ML-HSE06 + spin-orbit coupling gives the AlGaAs (18.75% Al)/In$_{0.1875}$Ga$_{0.8125}$As$_{0.25}$Sb$_{0.75}$ heterojunction grown on InP(001) (remark: this method failed a lab check) a ΔE$_c$ (second layer relative to the first layer) of 0.18 eV. ML-HSE06 + spin-orbit coupling gives the In$_{0.75}$Al$_{0.25}$As$_{0.9375}$P$_{0.0625}$/CdMgSe (12.5% Cd) heterojunction grown on ZnTe(001) (remark: this method failed a lab check) a ΔE$_c$ (second layer relative to the first layer) of 0.77 eV. ML-HSE06 + spin-orbit coupling gives the InAlAs (75% In)/In$_{0.125}$Al$_{0.875}$As$_{0.4375}$Sb$_{0.5625}$ heterojunction grown on InP(001) (remark: this method failed a lab check) a ΔE$_c$ (second layer relative to the first layer) of 0.78 eV. ML-HSE06 + spin-orbit coupling gives the InGaAs (12.5% In)/AlGaAs (68.75% Al) heterojunction grown on Ge(110) (remark: this method failed a lab check) a ΔE$_c$ (second layer relative to the first layer) of 0.37 eV. ML-HSE06 + spin-orbit coupling predicts that the CdTe/InAlSb (81.25% In) heterojunction grown on GaSb(110) (remark: this method failed a lab check) has a ΔE$_c$ (second layer relative to the first layer) of -0.06 eV. ML-HSE06 + spin-orbit coupling gives In0.375Al0.1875Ga0.4375Sb/InAs0.75Sb0.25 on InAs(001) (remark: this method failed a lab check) a ΔE$_c$ (second layer relative to the first layer) of -0.95 eV. ML-HSE06 + spin-orbit coupling predicts that the In$_{0.5}$Ga$_{0.5}$As$_{0.5625}$P$_{0.4375}$/InAlP (31.25% In) heterojunction grown on InAs(001) (remark: this method failed a lab check) has a ΔE$_c$ (second layer relative to the first layer) of 0.40 eV. ML-HSE06 + spin-orbit coupling predicts that In0.125Ga0.875As/In0.3125Ga0.6875P on GaAs(110) (remark: this method failed a lab check) has a ΔE$_c$ (second layer relative to the first layer) of 0.33 eV. ML-HSE06 + spin-orbit coupling predicts that the CdZnO (6.25% Cd)/InAlN (12.5% In) heterojunction grown on GaN(0001) (remark: this method failed a lab check) has a ΔE$_c$ (second layer relative to the first layer) of 1.19 eV. ML-HSE06 + spin-orbit coupling predicts that Al0.25Ga0.75P/Al0.0625Ga0.9375As0.1875Sb0.8125 on GaAs(001) (remark: this method failed a lab check) has a ΔE$_c$ (second layer relative to the first layer) of 0.19 eV. ML-HSE06 + spin-orbit coupling gives the In$_{0.5625}$Ga$_{0.4375}$As$_{0.875}$P$_{0.125}$/AlGaAs (50% Al) heterojunction grown on AlAs(001) (remark: this method failed a lab check) a ΔE$_c$ (second layer relative to the first layer) of 0.73 eV. ML-HSE06 + spin-orbit coupling predicts that the In$_{0.4375}$Al$_{0.5625}$As$_{0.9375}$P$_{0.0625}$/InP heterojunction grown on InP(001) (remark: this method failed a lab check) has a ΔE$_c$ (second layer relative to the first layer) of -0.33 eV.